Machine-learned estimates follow: all values approximate what the named method would give, and none is a calculation or measurement. Some random noise has been added.

Modelling the defect in silicon made by adding the Ru_i defect to a vacancy with one Se on neighbouring lattice sites with estimated HSE06, one finds that the trapping energy (energy released when the neutral cluster binds one more neutral interstitial) is 3.5 eV.
In the estimated HSE06 description of the first-neighbour pair formed by the Pd_i defect and Au substituting for Si in SiGe, ordered as zinc blende (the real alloy is random), the defect-pair binding energy (all species neutral, positive for attraction) is 1.30 eV.
In the estimated HSE06 description of Ba on the Si sublattice and the Ta_Ge substitutional defect on neighbouring sites in SiGe (F-43m) (remark: all defects neutral), the pair binding energy is about 3.4 eV.
Using estimated HSE06, we find that the vacancy-dopant cluster binding energy (amount by which the neutral cluster lies below all its isolated neutral parts) for a dopant-vacancy complex of composition SnAs2V in Ge (Fd-3m) is 3.58 eV.
Going by estimated HSE06, the defect-defect binding energy for N on the Ge sublattice directly beside a vacancy left by a missing Ge atom in SiGe, ordered as zinc blende (the real alloy is random) (remark: all defects neutral) should be about 2.0 eV.
For the nearest-neighbour pair of substitutional Cu on the Si site and Sr occupying one Si site in SiGe, ordered as zinc blende (the real alloy is random) (remark: all defects neutral), the binding energy expected from estimated HSE06 is about 1.1 eV.
We consider the complex formed when one Ta atom in an interstitial position joins a dopant-vacancy complex of composition Sb3V in Si, for which the estimated HSE06 interstitial detachment energy (cost of moving the added interstitial far from the cluster, all species neutral) is about 1.9 eV.
The value we adopt for the estimated HSE06 binding energy of SiGe with a single Al atom replacing Ge sitting right next to a single Re atom replacing Si (remark: all defects neutral) is about -0.07 eV.
The estimated HSE06 functional places the binding energy for the nearest-neighbour configuration of Zr substituting for Ge and Y occupying one Ge site in SiGe, ordered as zinc blende (the real alloy is random) (remark: all defects neutral) at about 1.3 eV.
Estimated HSE06 defect-pair binding energy (all species neutral, positive for attraction) for Ge with a substitutional Mo atom sitting right next to substitutional C: 1.1 eV.
Checked the estimated HSE06 neutral-pair binding energy (positive when the pair is more stable than its separate neutral parts) for the Pt interstitial directly beside one Pd atom in an interstitial position in Ge and got 1.1 eV.
